Estimated by a model fitted to DFT

| compound | theory | remark | work of separation [J/m²] |
|---|---|---|---|
| Sn(110) (I4<sub>1</sub>/amd) grown on Pd<sub>2</sub>Si(10-10) (P-62m) | surrogate r2SCAN+rVV10 | - | 2.2 |
| P21/c NdS2(010) on Cmme Pb2OClF(010) | surrogate r2SCAN+rVV10 | - | 0.71 |
| Si(100) (Fd-3m) grown on KMgF<sub>3</sub>(110) (Pm-3m) | surrogate r2SCAN+rVV10 | - | 1.1 |
| I4/mmm NbGa3(001) on Fm-3m Ir(111) | surrogate r2SCAN+rVV10 | - | 4.75 |
| Fm-3m Pd(110) on Pm-3m RuAl(111) | surrogate r2SCAN+rVV10 | - | 4.66 |
| Im-3m Li(110) on Pbcm CaNb2O4(010) | surrogate r2SCAN+rVV10 | this method failed a lab check: work of separation | 0.79 |
| Rh(111) on a V-terminated A15-type V<sub>3</sub>Si(111) substrate | surrogate r2SCAN+rVV10 | this method has passed no lab check, and failed one on pairs that react | 5.35 |
| WC(11-20) (P-6m2) grown on ZnPtF<sub>6</sub>(01-12) (R-3) | surrogate r2SCAN+rVV10 | this method failed a lab check: work of separation | 3.46 |